crystal  space group  functional  electron polaron mass [m_e]
Ga2NbRbO6  Pmn2_1  ML-DFT (r2SCAN)  2.80
Tm3ScS6  P2_1/m  ML-DFT (r2SCAN)  1.11
Nd2SrO4  Pnma  ML-DFT (r2SCAN)  1.66
AuTcLiF9  R-3c  ML-DFT (r2SCAN)  9.2
La2O4  Amm2  ML-DFT (r2SCAN)  1.87
PuAg2LaO2Te2  P4mm  ML-DFT (r2SCAN)  3.52
SnZn7O16  Pnma  ML-DFT (r2SCAN)  4.00
Ag2B2SeS3  C2  ML-DFT (r2SCAN)  0.389
Pr2GeO4CN2  P-1  ML-DFT (r2SCAN)  1.78
TiW3O6S2  P3m1  ML-r2SCAN+rVV10 and r2SCAN  2.74
HfHgF6  R-3  ML-DFT (r2SCAN)  2.02
Zr2N2O  P-3m1  ML-DFT (r2SCAN)  0.66
Al3Na3K2B6Se16  P2_1/c  ML-DFT (r2SCAN)  2.50
SnAs2O6  P2_1/c  ML-DFT (r2SCAN)  1.11
Sn2Ca5P6  P-4m2  ML-r2SCAN+rVV10 and r2SCAN  0.283
Zr2N2S  P63/mmc  ML-DFT (r2SCAN)  0.50